- Mg3Rh4Ge (P4/mmm), (114) surface: an ML model of the study of adsorption in HSE06 (starting from r²SCAN's structures) H adsorption energy (HSE06) -0.93 eV
- Ra3SnHg3SeO7 (P1): ML-r²SCAN+rVV10 effective mass (holes) 1.80 m_e
- cesium mercury chloride (Cs₃Hg₂Cl₇) (P4₂/mbc, No. 135): ML-r²SCAN+rVV10 formation energy per atom -1.63 eV per atom
- Ca2Ta4Mn6Ir3Pt2 (R-3m): ML-r²SCAN predicted E_gap 0.00 eV
- Ta-doped Al at 500 K: ML-r²SCAN intergranular segregation free energy -0.32 eV
- NiTi gate electrode on amorphous HfSiO₄, with 7 O/nm² at the interface: ML-r²SCAN (remark: a learned potential made the glass; this method failed a lab check) Φm,eff 4.28 eV
- rubidium thallium uranium chloride (RbTlUCl₆) (P3̄1c, No. 163): ML-HSE06 predicted E_gap 3.28 eV
- Zn(0001)/YF₃(010) interface: ML-r²SCAN+rVV10 (remark: this method failed a lab check) reversible work per unit area to separate the interface into two free surfaces 0.29 J m⁻²
- Bi₃Sn₃In₃S₄O₈ (P2₁, No. 4): ML-r²SCAN+rVV10 me* 0.54 m_e
- rhodium cobalt silicide (RhCo₃Si₂) (P6/mmm, No. 191): ML-r²SCAN plasma energy ħω_p 3.99 eV
- intermetallic CeCo₂Al₈ (I4̄3m, No. 217): ML-r²SCAN plasma energy ħω_p 1.86 eV
- body-centered cubic W, dilute Au impurity: ML-r²SCAN E_sol relative to the pure solute element 2.01 eV